ML estimates for real and hypothetical materials:

compound & space group & system & functional & remark & result \\
\hline
AuPSb & Pca2$_1$, No. 29 & - & ML-HSE06 & - & ΔE$_f$ -0.03 eV atom⁻¹ \\
Ca$_4$MgO$_5$ & R$\bar{3}$m, No. 166 & V$_\text{O}$ & ML-HSE06 & further charges may be stable & donor level (+1/0) above E$_v$ 3.91 eV \\
Zn$_{0.8}$Zr$_{0.2}$O$_{1.2}$/4H-SiC & - & - & ML-r2SCAN with hybrid band edges & a learned potential made the glass; this method failed a lab check & CBM of Zn$_{0.8}$Zr$_{0.2}$O$_{1.2}$ relative to 4H-SiC -1.26 eV \\
film of largely disordered Ca$_3$Ba on Al$_2$O$_3$, with 2 O/nm² at the interface & - & - & ML-r2SCAN & a learned potential made the glass; this method failed a lab check & effective work function (EWF) 3.11 eV \\
RbScGeSe$_3$ & P2$_1$/m, No. 11 & - & ML-r2SCAN+rVV10 & - & m$_h$ 0.96 m_e \\
Mg$_{12}$Zr$_4$VGa$_3$Ni$_6$ & Pmmm, No. 47 & - & ML-r2SCAN & - & estimated band gap 0.00 eV \\
MnSiSnGeS6 & R3m & - & ML-r2SCAN & - & bulk modulus B 38.4 GPa \\
Ti$_{0.7}$Hf$_{0.3}$O$_{1.71}$P$_{0.19}$/InGaP$_2$ & - & - & ML-r2SCAN with hybrid band edges & a learned potential made the glass; this method failed a lab check & CBM of Ti$_{0.7}$Hf$_{0.3}$O$_{1.71}$P$_{0.19}$ relative to InGaP$_2$ 1.04 eV \\
CaV$_6$Ni$_2$ & P4/mmm, No. 123 & - & ML-r2SCAN & - & ΔE$_f$ -0.01 eV atom⁻¹ \\
Nb$_2$Mn & I4/mmm, No. 139 & - & ML-r2SCAN & - & bulk modulus B 206 GPa \\
Sr$_{0.5}$Pb$_{0.5}$Zr$_{0.75}$Hf$_{0.25}$O$_3$/BiLuO$_3$ interface grown on SrSnO$_3$(001) & - & - & an ML model of a dielectric-dependent hybrid + SOC & this method failed a lab check & VBM of Sr$_{0.5}$Pb$_{0.5}$Zr$_{0.75}$Hf$_{0.25}$O$_3$ relative to BiLuO$_3$ -0.21 eV \\
K$_2$S$_3$ & Cmc2$_1$, No. 36 & (100) surface plane, from the bulk band edges & ML-r2SCAN+rVV10 & - & valence band maximum below the vacuum level 4.86 eV \\